P-1 Te3SeO8(001) on top of F-43m gallium arsenide (110)
functional: ML-r2SCAN+rVV10
remark: this method failed a lab check
separation work: 0.25 J/m2

P-6m2 indium monoselenide (0001) on top of P212121 rubidium pentasulfide (001)
functional: ML-r2SCAN+rVV10
remark: this method failed a lab check
separation work: 0.20 J/m2

P42/mnm magnesium fluoride (101) on top of P31c silicon nitride (10-10)
functional: ML-r2SCAN+rVV10
remark: this method failed a lab check
separation work: 2.01 J/m2

R-3m KErS2(0001) on top of F-43m zinc selenide (111)A, lattice match 2
functional: ML-r2SCAN+rVV10
remark: this method failed a lab check
separation work: 0.37 J/m2

P-6m2 tungsten carbide (11-20) on top of P63/mmc dihafnium sulfide (0001)
functional: ML-r2SCAN+rVV10
remark: this method failed a lab check
separation work: 5.06 J/m2

Cmcm ZrSi2(010) on Fm-3m CaF2(111)
functional: ML-r2SCAN+rVV10
remark: this method failed a lab check
separation work: 0.77 J/m2

Fd-3m PrMg2(100) on top of P63/mmc AlTi4N3(0001)
functional: ML-r2SCAN+rVV10
remark: this method failed a lab check
separation work: 2.74 J/m2

P-3m1 Ba3MgNb2O9(0001) on Pa-3 RuS2(100)
functional: ML-r2SCAN+rVV10
remark: this method failed a lab check
separation work: 0.63 J/m2

Pna21 CdP2(100) on Pnma Sr2Si(001)
functional: ML-r2SCAN+rVV10
remark: this method failed a lab check
separation work: 1.14 J/m2

P-43n silver phosphate (110) on top of P4/nmm calcium hydride bromide (001)
functional: ML-r2SCAN+rVV10
remark: this method failed a lab check
separation work: 0.47 J/m2

Pm-3m potassium magnesium fluoride (100) on top of Pnma molybdenum trioxide (100)
functional: ML-r2SCAN+rVV10
remark: this method failed a lab check
separation work: 0.28 J/m2

P63mc molybdenum mononitride (10-10) on top of Fm-3m lead telluride (110)
functional: ML-r2SCAN+rVV10
remark: this method failed a lab check
separation work: 1.24 J/m2